Machine-learning estimates for real and hypothetical materials

With ML-r²SCAN, we obtain for the (10-11) facet of Ba2Zn2Sb2Te (space group P63/mmc) (from the bulk band edges) an ionization energy of 3.48 eV.
With ML-r²SCAN, we obtain for the (110) facet of chalcopyrite BeGeN2 (from the bulk band edges) an ionization energy of 6.54 eV.
Calculations on the (100) facet of Cu4P3Te4 (space group P-1) (from the bulk band edges) with ML-r²SCAN yield an ionization energy of 4.90 eV.
Calculations on the (121) surface of AgGaGeS4 (space group P1) (from the bulk band edges) with ML-r²SCAN yield an ionization energy of 6.62 eV.
Calculations on the (11-20) facet of Cs3AuTe2 (space group R-3c) (from the bulk band edges) with ML-r²SCAN yield an ionization energy of 3.09 eV.
With ML-HSE06, we obtain for the (010) facet of NiV2O6 (nickel(II) metavanadate) (space group Pbcn) (from the bulk band edges) an ionization energy of 8.96 eV.
With ML-r²SCAN, we obtain for the (011) facet of Sm3DyCr4O12 (space group Immm) (from the bulk band edges) (remark: 4f levels left out) an ionization energy of 4.63 eV.
With ML-r2SCAN+rVV10, we obtain for the (100) facet of Bi2S3 (bismuth sulphide) (space group Pnma) (from the bulk band edges) an ionization energy of 5.83 eV.
With ML-HSE06, we obtain for the (10-14) surface of Ca3PbS4 (space group R-3m) (from the bulk band edges) an ionization energy of 4.74 eV.
With ML-HSE06, we obtain for the (10-12) surface of Be3N2 (space group P-3m1) (from the bulk band edges) an ionization energy of 5.40 eV.
With ML-HSE06, we obtain for the (11-21) surface of Zn3Zr2TiN6 (space group P31m) (from the bulk band edges) an ionization energy of 4.95 eV.
With ML-r2SCAN+U, we obtain for the (011) surface of Cr2(SeO3)F2 (space group Pnma) (from the bulk band edges) an ionization energy of 6.43 eV.
Calculations on the (121) facet of BaU2O6 (space group Pnma) (from the bulk band edges) with ML-r2SCAN+U yield an ionization energy of 4.83 eV.
Calculations on the (11-2) surface of AsVO5 (space group P21/c) (from the bulk band edges) with ML-HSE06 yield an ionization energy of 9.97 eV.
Calculations on the (111) surface of Rb2CuAgH4 (space group Fddd) (from the bulk band edges) with ML-r²SCAN yield an ionization energy of 2.91 eV.
With ML-r²SCAN, we obtain for the (01-12) surface of Sr9Ca17CdO27 (space group R3m) (from the bulk band edges) an ionization energy of 4.03 eV.
Calculations on the (1-10) surface of C11H10Br2CuIN2Se2 (space group P-1) (from the bulk band edges) with ML-HSE06 yield an ionization energy of 5.18 eV.
With ML-r2SCAN+rVV10, we obtain for the (0001) facet of Li2PuBr6 (space group P-31m) (from the bulk band edges) an ionization energy of 7.48 eV.
Calculations on the (103) facet of BeSiB2N4 (space group I-42m) (from the bulk band edges) with ML-HSE06 yield an ionization energy of 7.48 eV.
Calculations on the (100) facet of Ga2S3 (digallium trisulfide) (space group I4cm) (from the bulk band edges) with ML-HSE06 yield an ionization energy of 6.71 eV.
With ML-HSE06, we obtain for the (010) facet of Al2Se3 (dialuminum triselenide) (space group Cc) (from the bulk band edges) an ionization energy of 6.33 eV.
Calculations on the (11-24) surface of BaAl(BO3)F2 (space group P63/m) (from the bulk band edges) with ML-HSE06 yield an ionization energy of 8.68 eV.
With ML-HSE06, we obtain for the (201) facet of BaAl4O7 (space group Pnma) (from the bulk band edges) an ionization energy of 7.90 eV.
With ML-r²SCAN, we obtain for the (13-1) facet of Sc3WN5 (space group C2/m) (from the bulk band edges) an ionization energy of 4.86 eV.
With ML-r²SCAN, we obtain for the (102) facet of Ra2YO3Cl (space group P4/nmm) (from the bulk band edges) an ionization energy of 4.05 eV.
With ML-r2SCAN+U, we obtain for the (111) facet of TeF2 (space group Fm-3m) (from the bulk band edges) an ionization energy of 6.16 eV.
With ML-HSE06, we obtain for the (101) facet of NH4AlGeO4 (space group I-4) (from the bulk band edges) an ionization energy of 8.31 eV.
Calculations on the (001) facet of Bi2NOF11 (space group I4/mcm) (from the bulk band edges) with ML-r2SCAN+rVV10 yield an ionization energy of 9.72 eV.
With ML-HSE06, we obtain for the (110) facet of BiCrGeO6 (space group P42nm) (from the bulk band edges) an ionization energy of 7.96 eV.
Calculations on the (101) facet of NiCaO2 (space group Pnma) (from the bulk band edges) with ML-HSE06 yield an ionization energy of 4.52 eV.
With ML-HSE06, we obtain for the (01-12) surface of BaSrTi2As4O16 (space group R3) (from the bulk band edges) an ionization energy of 9.19 eV.
With ML-r²SCAN, we obtain for the (11-20) surface of LuTlO3 (space group P63cm) (from the bulk band edges) an ionization energy of 5.89 eV.